Output of a DFT surrogate for materials that may not exist

We ran ML-r2SCAN on Zn3NiSr (Pm-3m, no. 221) and found that its estimated energy band gap is 0.00 eV.

We ran ML-r²SCAN+U on W3Zn2O8 (C2/m, no. 12) and found that its estimated energy band gap is 1.81 eV.